Learned estimates of DFT results for possibly hypothetical materials (not calculations).

crystal & symmetry & case & method & remark & result \\
\hline
a-Ag$_{63}$As$_{4}$Se$_{33}$ & - & - & ML-r²SCAN+rVV10 & a learned potential made the glass & energy of formation ΔE$_{f}$ 0.0 eV atom⁻¹ \\
magnesium scandium telluride (MgSc$_{2}$Te$_{2}$) & R$\bar{3}$m & - & ML-r2SCAN & - & modulus of rigidity 22 GPa \\
interface between Pt(111) and CuAlO$_{2}$(01$\bar{1}$2) (delafossite type) & - & - & ML-r²SCAN+rVV10 with HSE06 band edges & - & n-type barrier height 2.2 eV \\
Fe$_{61}$Si$_{21}$P$_{18}$ metallic glass & - & - & ML-r2SCAN & a learned potential made the glass & energy of formation ΔE$_{f}$ -0.1 eV atom⁻¹ \\
BaIn$_{2}$Au$_{2}$ intermetallic & I4/mmm & - & ML-r2SCAN & - & bulk modulus K 61 GPa \\
Ba$_{3}$CuGa$_{3}$ intermetallic & C2/m & - & ML-r2SCAN & - & formation energy -0.3 eV atom⁻¹ \\
RbBaTiTaO$_{6}$ & R3m & - & ML-r2SCAN & - & static k value 53 \\
lanthanum rhodium silicide (LaRh$_{2}$Si$_{2}$) & I4/mmm & - & ML-r2SCAN & - & estimated band-gap energy 0.0 eV \\
PdSb2 & C2/m & (100) surface & ML-r2SCAN & - & work function 4.6 eV \\
Co$_{9}$PbAu$_{7}$ intermetallic & R3m & neutral point defect Va$_\text{Co}$, Co-rich regime & ML-r2SCAN & - & formation enthalpy 0.5 eV \\
holmium lanthanum antimonide (HoLaSb) & I4/mmm & - & ML-r²SCAN+rVV10 & - & modulus of rigidity 34 GPa \\
Ca8Cr3RhV4O24 & P-1 & - & ML-r²SCAN+U, with HSE06's ε∞ & - & static k value 50 \\